# Estimates from a network trained on simulations for materials that may not exist (not first-principles results)

Compound; Symmetry; System; Method; Remark; Result
GaNaGeS4; P21/c, no. 14; -; ML-r²SCAN+rVV10; -; CBM effective mass 0.91 mₑ
Na2Ce2HfSe6; C2/m; -; ML-r²SCAN+rVV10; -; heat of formation -1.84 eV atom⁻¹
crystalline Hf3ZrN4 on top of a-HfSiO4; -; -; ML-r2SCAN; a learned potential made the glass; W_sep (unrelaxed) 0.92 J/m2
Li6GaSi4Ni2Ge2; R3m, no. 160; -; ML-r2SCAN; -; bulk modulus B0 79 GPa
tungsten disilicide (101) on rhombohedral germanium telluride (11-20); -; -; ML-r²SCAN+rVV10; this method failed a lab check; interfacial work of separation 1.42 J/m2
Zn2MgAs2; P-3m1, no. 164; Dy atom occupying a Zn lattice site; ML-HSE06; "further charges may be stable; 4f levels left out"; transition level ε(+/0) measured from the VBM 0.92 eV
RhW2Co; Fm-3m; (211) surface; ML-PBEsol; -; surface energy σ 2.83 J/m2
amorphous Sb26S35Te39; -; -; ML-r²SCAN+rVV10; a learned potential made the glass; Young's modulus 20.4 GPa